Estimates for ideal, clean interfaces

We ran ML-estimated r2SCAN+rVV10 on Pd(110) deposited on Cu2CdGeSe4(001) (remark: this method failed a lab check: work of separation) and found that its W_sep is 1.6 J/m^2.

When RbCaF3(110) deposited on ScNiBi(110) is calculated with ML-estimated r2SCAN+rVV10, the W_sep is 1.2 J/m^2.

When PdCu3(100) deposited on RuS2(100) is calculated with ML-estimated r2SCAN+rVV10 (remark: this method failed a lab check: work of separation), the W_sep is 2 J/m^2.

We ran ML-estimated r2SCAN+rVV10 on NbRh3(111) deposited on KI(110) (remark: this method failed a lab check: work of separation) and found that its W_sep is 0.9 J/m^2.

We ran ML-estimated r2SCAN+rVV10 on P4/mmm CoPt(101) on Immm Na2PtO2(011) (remark: this method failed a lab check: work of separation) and found that its W_sep is 0.9 J/m^2.

When SrPd2(100) deposited on LaSF(001) is calculated with ML-estimated r2SCAN+rVV10 (remark: this method failed a lab check: work of separation), the W_sep is 1.5 J/m^2.

When Co2MnSn(111) deposited on AlGaAs2(100) [zincblende (110)] is calculated with ML-estimated r2SCAN+rVV10 (remark: this method failed a lab check: work of separation), the W_sep is 2.8 J/m^2.

When TaNi3(001) deposited on Cu3Au(100) is calculated with ML-estimated r2SCAN+rVV10, the W_sep is 3.8 J/m^2.

When SrAg5(0001) deposited on ScRh3(111) is calculated with ML-estimated r2SCAN+rVV10, the W_sep is 2.8 J/m^2.

When β-W(110) deposited on BaI2(100) is calculated with ML-estimated r2SCAN+rVV10 (remark: this method failed a lab check: work of separation), the W_sep is 0.9 J/m^2.

We ran ML-estimated r2SCAN+rVV10 on PbSe(100) deposited on BaHBr(001) and found that its W_sep is 0.5 J/m^2.

We ran ML-estimated r2SCAN+rVV10 on B13C2(01-12) deposited on Zr3AlN(001) and found that its W_sep is 4.2 J/m^2.

When Ti3InN(100) deposited on Li(100) is calculated with ML-estimated r2SCAN+rVV10, the W_sep is 1.6 J/m^2.

We ran ML-estimated r2SCAN+rVV10 on Fe(110) deposited on WTe2(001) and found that its W_sep is 1.5 J/m^2.

When Sn(100) deposited on Pb(111) is calculated with ML-estimated r2SCAN+rVV10, the W_sep is 1 J/m^2.

We ran ML-estimated r2SCAN+rVV10 on MgB2(10-11) deposited on MgAg(111) and found that its W_sep is 1.8 J/m^2.